Predictions of a model fitted to DFT for real and hypothetical materials.

CaSnO3/LaSc0.5In0.5O3 interface, coherently strained to (001)-oriented BaSn0.5Ge0.5O3; an ML model of a dielectric-dependent hybrid+SOC (remark: this method failed a lab check); CBO (LaSc0.5In0.5O3 − CaSnO3): 2.4 eV
CoSc2HfO6 (space group Ibca); ML-r2SCAN+U; ε_s: 18
SrAl4GeTe3H4 (space group P-421m); ML-DFT (r2SCAN) (remark: without LO-TO splitting); highest Γ-point phonon frequency: 1665 1/cm
AgZn2InTe4 (space group I-42m), magnesium substitutional on indium (Mg_In); ML-r2SCAN+rVV10 with HSE06 band edges (remark: further charges may be stable); transition level ε(0/-) measured from the VBM: 0.0 eV